Q: What does ML-DFT-r2SCAN give for Ce3Co11Nb4 [P6/mmm]?
A: The plasma energy ħω_p is 1.80 eV.

Task: estimate the ML-r2SCAN+rVV10 with HSE06 band edges result for BeO(11−20) covered by CuAu(101).
Answer: n-type Schottky barrier height 5.47 eV

Q: What does ML-r2SCAN+rVV10 give for SiYAlON glass (18 at.% Si, 12.7 at.% Y, 7.7 at.% Al, 51.8 at.% O and 9.9 at.% N) (remark: a learned potential made the glass)?
A: The E is 111 GPa.

Q: What does ML-r2SCAN+rVV10 give for K7BiAs8S16 [P1]?
A: The shear modulus is 8.1 GPa.